Estimated by a model fitted to DFT

We ran ML-predicted HSE06 on the carbon–molybdenum complex (C<sub>Ce</sub>–Mo<sub>Ce</sub>) in ceria (cerium dioxide) (remark: shallow levels aren't counted) and found that its (+/0) charge transition level above the VBM is 2.74 eV.
We ran ML-predicted HSE06 on C on N's site next to interstitial N in wurtzite GaN [P63mc] (remark: shallow levels aren't counted) and found that its (4+/3+) charge transition level above the VBM is 0.33 eV.
When the oxygen–antimony complex (O<sub>C</sub>–Sb<sub>Si</sub>) in 4H-silicon carbide is calculated with surrogate HSE06 (remark: shallow levels aren't counted), the (3+/2+) charge transition level above the VBM is 0.45 eV.
When interstitial Cr next to interstitial Fe in C [Fd-3m] is calculated with ML-estimated HSE06 (remark: shallow levels aren't counted), the (2+/+) charge transition level above the VBM is 2.3 eV.
We ran ML-predicted HSE06 on the tin–yttrium complex (Sn<sub>Mg</sub>–Y<sub>Mg</sub>) in periclase (magnesium oxide) (remark: shallow levels aren't counted) and found that its (0/-) charge transition level above the VBM is 6.21 eV.
When Pd on Si's site next to interstitial Li in diamond cubic Si [Fd-3m] is calculated with ML-predicted HSE06 (remark: shallow levels aren't counted), the (0/-) charge transition level above the VBM is 0.92 eV.
When the vacancy–nitrogen complex (V<sub>Hf</sub>–N<sub>i</sub>) in o-hafnia [Pca2<sub>1</sub>, no. 29] is calculated with estimated HSE06 (remark: shallow levels aren't counted), the (2+/+) charge transition level above the VBM is 1.16 eV.
We ran ML-HSE06 on the carbon–potassium complex (C<sub>Ga</sub>–K<sub>i</sub>) in beta-gallium(III) oxide [C2/m, no. 12] (remark: shallow levels aren't counted) and found that its (2+/0) charge transition level above the VBM is 3.9 eV.
We ran ML-estimated HSE06 on Ba on Al's site next to Y on Al's site in alpha-Al2O3 [R-3c] (remark: shallow levels aren't counted) and found that its (2+/+) charge transition level above the VBM is 0.43 eV.
We ran ML-HSE06 on N on O's site next to P on O's site in α-quartz SiO2 [P3221] (remark: shallow levels aren't counted) and found that its (4+/3+) charge transition level above the VBM is 0.01 eV.
When the chlorine–manganese complex (Cl<sub>i</sub>–Mn<sub>i</sub>) in bixbyite scandia is calculated with estimated HSE06 (remark: shallow levels aren't counted), the (-/2-) charge transition level above the VBM is 5.33 eV.